Formula; Theory; Electron barrier [eV]
Pb(001) in contact with C(110) (diamond structure); ML-r2SCAN+rVV10 with HSE06 band edges; 4.09
TiAl(101) on MgTiO3(10−14) (ilmenite structure); ML-r2SCAN+rVV10 with HSE06 band edges; 0.79
Mg(0001) in contact with YAlO3(100) (orthorhombic perovskite structure); ML-r2SCAN+rVV10 with HSE06 band edges; 2.41
Nb(110) in contact with Mg-terminated KMgF3(001) (cubic perovskite structure); ML-r2SCAN+rVV10 with HSE06 band edges; 3.48
Pb(111) in contact with YAlO3(100) (orthorhombic perovskite structure); ML-r2SCAN+rVV10 with HSE06 band edges; 3.14
Cu(001) in contact with Mg2SiO4(100) (olivine structure); ML-r2SCAN+rVV10 with HSE06 band edges; 3.30
Ta(110) on Si3N4(0001) (α-silicon nitride structure); ML-r2SCAN+rVV10 with HSE06 band edges; 3.62
Cu3Au(111) in contact with PbWO4(001) (scheelite structure); ML-r2SCAN+rVV10 with HSE06 band edges; 1.45
K(110) on HfO2(111) (baddeleyite structure); ML-r2SCAN+rVV10 with HSE06 band edges; 0.57
Pb(001) in contact with YAlO3(010) (orthorhombic perovskite structure); ML-r2SCAN+rVV10 with HSE06 band edges; 3.74
Cu(111) in contact with Zr-terminated SrZrO3(010) (orthorhombic perovskite structure); ML-r2SCAN+rVV10 with HSE06 band edges; 2.06
Au(001) in contact with MgTiO3(10−14) (ilmenite structure); ML-r2SCAN+rVV10 with HSE06 band edges; 1.67
Au(111) in contact with Ca-terminated CaSnO3(010) (orthorhombic perovskite structure); ML-r2SCAN+rVV10 with HSE06 band edges; 1.62
Sb(0001) in contact with Sn-terminated CaSnO3(010) (orthorhombic perovskite structure); ML-r2SCAN+rVV10 with HSE06 band edges; 1.44
Pd(001) in contact with MgSiN2(010) (β-NaFeO2 structure); ML-r2SCAN+rVV10 with HSE06 band edges; 3.39
Rh(111) in contact with La2O3(0001) (A-type sesquioxide structure); ML-r2SCAN+rVV10 with HSE06 band edges; 2.63